Estimated by a model fitted to DFT

{"formula": "MnP-structured IrSi(011) with a Pd(001) overlayer", "xc": "ML-r²SCAN+rVV10", "remark": "this method has passed no lab check, and failed one on pairs that react", "work of separation [J/m²]": 3.7}
{"formula": "A15 Nb3Te(111)/trigonal HfS2(0001) interface", "xc": "ML-r²SCAN+rVV10", "remark": "this method failed a lab check: work of separation", "work of separation [J/m²]": 1.7}
{"formula": "tetragonal CuAu(001)/rhombohedral IrF3(01-12) interface", "xc": "ML-r²SCAN+rVV10", "remark": "this method failed a lab check: work of separation", "work of separation [J/m²]": 2.1}
{"formula": "body-centered tetragonal In(001)/TiSi2(111) (Fddd) interface", "xc": "ML-r²SCAN+rVV10", "work of separation [J/m²]": 1.3}
{"formula": "monoclinic Co2Al9(001)/fcc Cu(110) interface", "xc": "ML-r²SCAN+rVV10", "work of separation [J/m²]": 3.2}
{"formula": "α-Al(111)/rhombohedral Bi2Te2Se(0001) interface", "xc": "ML-r²SCAN+rVV10", "remark": "this method failed a lab check: work of separation", "work of separation [J/m²]": 0.5}
{"formula": "TiSi2(010) (Cmcm)/rhombohedral MnTiO3(0001) interface", "xc": "ML-r²SCAN+rVV10", "remark": "this method failed a lab check: work of separation", "work of separation [J/m²]": 1.7}
{"formula": "rhenium trioxide-structured ReO3(110) with a Ga(010) overlayer", "xc": "ML-r²SCAN+rVV10", "remark": "this method has passed no lab check, and failed one on pairs that react", "work of separation [J/m²]": 1}
{"formula": "Im-3m Nb(110) on P-1 In4Sn3O12(001)", "xc": "ML-r²SCAN+rVV10", "remark": "this method failed a lab check: work of separation", "work of separation [J/m²]": 3.6}
{"formula": "chalcopyrite AgGaTe2(110)/tetragonal SnO2(101) interface", "xc": "ML-r²SCAN+rVV10", "work of separation [J/m²]": 0.7}
{"formula": "hexagonal Ta4AlC3(0001)/cubic GaP(100) interface", "xc": "ML-r²SCAN+rVV10", "remark": "this method failed a lab check: work of separation", "work of separation [J/m²]": 3.3}
{"formula": "B2 HoMg(110)/perovskite CaSnO3(100) interface", "xc": "ML-r²SCAN+rVV10", "remark": "this method failed a lab check: work of separation", "work of separation [J/m²]": 3.2}
{"formula": "cubic LaH2(111)/cubic NiAl(110) interface", "xc": "ML-r²SCAN+rVV10", "work of separation [J/m²]": 1.8}
{"formula": "orthorhombic La2TiO5(100)/cubic CaF2(110) interface", "xc": "ML-r²SCAN+rVV10", "work of separation [J/m²]": 1.3}
{"formula": "MoSi2-type TaNi2(110)/body-centered tetragonal In(110) interface", "xc": "ML-r²SCAN+rVV10", "work of separation [J/m²]": 2.6}
{"formula": "Fm-3m LaS(100) on I4/mcm Co2B(110)", "xc": "ML-r²SCAN+rVV10", "work of separation [J/m²]": 2.4}